ML-r2SCAN gives Ge2As (space group I4/mmm) a bulk elastic modulus of 74 GPa.
ML-r2SCAN predicts that Ta4NiP (space group No. 97) has a bulk elastic modulus of 244 GPa.